Neural-network predictions for materials that may not exist (not calculations).

formula  space group  method  result
Fr2Sr5Sn3Bi2P6  Pbam  ML-r2SCAN+rVV10  bulk over shear modulus 1.61
YZrSc3Pd4  R-3m  ML-DFT-r2SCAN  highest plasma frequency 4.03 eV